Estimated by a model fitted to DFT

Task: estimate the surrogate r2SCAN+rVV10 result for Fm-3m HfO2(110) on Fm-3m SnTe(110).
Answer: work of separation per unit area 0.7 J/m2

Q: What does surrogate r2SCAN+rVV10 give for TaIr3 (100)/CdCN2 (11-20) (remark: this method failed a lab check: work of separation)?
A: The work of separation per unit area is 2.2 J/m2.

Q: What does surrogate r2SCAN+rVV10 give for Mg2GeO4 (110)/LaYO3 (100)?
A: The work of separation per unit area is 2.7 J/m2.

Task: estimate the surrogate r2SCAN+rVV10 result for P3121 Te(10-10) on Fd-3m Gd2Sn2O7(110).
Answer: work of separation per unit area 0.3 J/m2

Q: What does surrogate r2SCAN+rVV10 give for Ba2Nb5O9 (001)/ZnRh2O4 (100) (remark: this method failed a lab check: work of separation)?
A: The work of separation per unit area is 3.2 J/m2.

Q: What does surrogate r2SCAN+rVV10 give for Cs (110)/ZrPtGe (101)?
A: The work of separation per unit area is 1 J/m2.

Task: estimate the surrogate r2SCAN+rVV10 result for SrVO3 (110) (cubic perovskite type) with an Ir (001) overlayer (remark: this method has passed no lab check, and failed one on pairs that react).
Answer: interface separation energy 1.8 J/m2

Task: estimate the surrogate r2SCAN+rVV10 result for In (101)/SrCl2 (110) (remark: this method failed a lab check: work of separation).
Answer: work of separation per unit area 0.3 J/m2

Q: What does surrogate r2SCAN+rVV10 give for P3121 Se(10-10) on Fm-3m Na2Te(111)?
A: The work of separation per unit area is 0.3 J/m2.

Q: What does surrogate r2SCAN+rVV10 give for ZrGe (010)/TlBiS2 (0001) (remark: this method failed a lab check: work of separation)?
A: The work of separation per unit area is 1.1 J/m2.

Task: estimate the surrogate r2SCAN+rVV10 result for Pt3Si (11-1)/Na3P (10-10) (remark: this method failed a lab check: work of separation).
Answer: work of separation per unit area 1.6 J/m2

Task: estimate the surrogate r2SCAN+rVV10 result for CoF2 (110)/HgI2 (001).
Answer: work of separation per unit area 0.2 J/m2